{"compound": "HoAs (100) on top of MgF₂ (100), fit 2", "method": "ML-r2SCAN+rVV10 with HSE06 band edges", "remark": "this method failed a lab check; 4f levels left out", "electron barrier [eV]": 2.32}
{"compound": "Cu₂CTe₃", "space_group": "P1", "method": "ML-r2SCAN", "plasma frequency [eV]": 2.12}
{"compound": "Ca₂Sn (102)", "space_group": "Pnma", "method": "ML-r2SCAN+rVV10", "surface energy [J/m2]": 0.85}
{"compound": "Ac₂ZrN₂S₂ (110)", "space_group": "I4/mmm", "system": "from the bulk band edges", "method": "ML-r2SCAN", "ionization potential [eV]": 4.49}
{"compound": "CaMgSi2O6", "space_group": "C2/c", "system": "Tb on Mg's site, in the growth that favours it most", "method": "ML-r2SCAN with HSE06 band edges", "remark": "further charges may be stable", "formation energy with Fermi level in mid gap [eV]": -0.04}
{"compound": "Ca₃WO₆ (101̄)/MnPS₃ (001) heterojunction", "method": "ML-r2SCAN+rVV10 with HSE06 band edges", "valence offset (film less substrate) [eV]": -0.63}
{"compound": "HfTeSe", "space_group": "R3̄m", "method": "ML-r2SCAN+D4", "shear modulus [GPa]": 18.0}
{"compound": "amorphous Si92Zn8 oxynitride with 56% N", "method": "ML-r2SCAN with HSE06's shift", "remark": "a learned potential made the glass; this method failed a lab check", "predicted Tauc gap [eV]": 4.68}
{"compound": "amorphous AlMgON (38.4 at.% Al, 4.3 at.% Mg, 48.1 at.% O and 9.2 at.% N)", "method": "ML-r2SCAN with HSE06's shift", "remark": "a learned potential made the glass; this method failed a lab check", "predicted Tauc gap [eV]": 4.73}
{"compound": "AlVNiPdPt", "space_group": "F4̄3m", "system": "Pd_Pt + Pt_Pd antisite pair, charge: 0", "method": "ML-r2SCAN", "energy to exchange two nearby atoms [eV]": -0.14}
{"compound": "ScRh₂Bi", "space_group": "Fm3̄m", "method": "ML-r2SCAN", "plasma frequency [eV]": 3.64}
{"compound": "junction between β-AlInₓGa₁₋ₓO₃ (x = 0.5) and β-Al₁.₂₅In₀.₂₅Ga₀.₅O₃ on β-Al₀.₅Ga₁.₅O₃(010)", "method": "an ML model of a dielectric-dependent hybrid + spin-orbit coupling", "remark": "this method failed a lab check", "electron barrier from the first layer into the second [eV]": 0.78}
{"compound": "SrCaBeO3", "space_group": "Pc", "method": "ML-r2SCAN", "mean lattice thermal conductivity with one isotope of each element at 300 K by the Boltzmann equation in r2SCAN [W/(m K)]": 3.12}
{"compound": "Sm2O2(CO3)", "space_group": "C2/c", "system": "(31-2) surface", "method": "ML-r2SCAN", "remark": "4f levels left out", "ionization potential [eV]": 6.08}
{"compound": "Sc₄Ru₃Ga (321)", "space_group": "Im3̄m", "method": "ML-r2SCAN", "surface energy [J/m2]": 1.90}
{"compound": "Co2FeGe2O7", "space_group": "P-421m", "system": "(201) surface, from the bulk band edges", "method": "ML-r2SCAN+U", "ionization potential [eV]": 5.52}
{"compound": "Mg₁₀Cr₇Fe₇O₃₂", "space_group": "C222₁", "method": "ML-r2SCAN", "remark": "without LO-TO splitting", "highest zone-center phonon [cm-1]": 718}
{"compound": "Co (0001)/NbB (010)", "method": "ML-r2SCAN+rVV10", "remark": "this method failed a lab check", "work of separation [J/m²]": 4.45}
{"compound": "ScIr₂Ge₂", "space_group": "I4/mmm", "method": "ML-r2SCAN", "plasma frequency [eV]": 4.27}
{"compound": "Sn₂Pd₆Au", "space_group": "C2/m", "method": "ML-r2SCAN", "plasma frequency [eV]": 5.21}
{"compound": "crystalline CuRh on amorphous Al2O3", "method": "ML-r2SCAN", "remark": "a learned potential made the glass; this method failed a lab check", "effective work function [eV]": 5.01}
{"compound": "As", "space_group": "R-3m", "method": "ML-r2SCAN+rVV10, quasi-harmonic to first order", "mean linear thermal expansion at 300 K by r2SCAN [10⁻⁶/K]": 12.7}
{"compound": "VNi₂/O-terminated diamond (001) metal-semiconductor junction", "method": "ML-r2SCAN with HSE06 band edges", "remark": "this method failed a lab check", "electron barrier [eV]": 3.07}
{"compound": "RhPt3Zn", "space_group": "Cmcm", "method": "ML-r2SCAN", "formation energy [eV/atom]": -0.26}